Task: estimate the ML-r2SCAN+rVV10 with HSE06 band edges result for a Ni₂Si(101)/CaS(100) Schottky contact (remark: this method failed a lab check).
Answer: φ_Bp 2.30 eV

Q: What does ML-r2SCAN+rVV10 with HSE06 band edges give for P63/mmc AuSn(0001) on Pnma CaZrO3(001), fit 2 (remark: this method failed a lab check)?
A: The φ_Bp is 3.71 eV.

Task: estimate the ML-r2SCAN+rVV10 with HSE06 band edges result for a PtAl(100)/SrTe(100) Schottky contact (remark: this method failed a lab check).
Answer: φ_Bp 1.15 eV

Task: estimate the ML-r2SCAN+rVV10 with HSE06 band edges result for a V₂AlC(0001)/Ba₂PCl(101̄4) Schottky contact (remark: this method failed a lab check).
Answer: φ_Bp 1.71 eV